Estimates, from a fitted model

Columns: ML-estimated ionisation energy [electron-volts]; ML-estimated bulk modulus [GPa]
Bi2Se2.94O0.06 is 5.8 42.4
Zr3I7 is 4.6 22.3